Estimates, from a fitted model

For each compound: ML-estimated effective mass of electrons [m₀]; ML-estimated thermal expansion coefficient α [×10⁻⁶ K⁻¹]; ML-estimated volume per atom [Å³/atom]
Rb₂GeI₃Br is 0.297, 34.2, 42
Y₂Se₃ is 0.56, 10.0, 28
MgNaP is 0.342, 22.0, 21
As₃BeGaSn is 0.144, 6.6, 22
KHg₀.₉Cd₀.₁Sb is 0.061, 27.5, 33
Pb₀.₄₇Sn₀.₅₃Se is 0.078, 20.0, 28
Ba₂B₅BrO₉ (Pnn2) is 0.63, 16.9, 13.5
SiMgAsP is 0.349, 4.2, 22
Sr₀.₉₅Sn₀.₀₅Se is 0.421, 14.9, 30
In₀.₆₃Ga₀.₃₇N is 0.104, 4.6, 13.8
Zn₀.₉₁Ni₀.₀₉S is 0.79, 8.4, 19.4
Ba₃N₂ is 0.378, 16.0, 28
NaInTe₀.₄S₁.₆ is 0.339, 17.7, 26
Ag₃Zn₂CsS₄ is 0.260, 18.5, 23
Ga₃Zn₉Y₅SeO₂₀ is 0.353, 6.5, 13.0
Bi₃Al₃PrKSe₁₁ is 0.421, 14.9, 28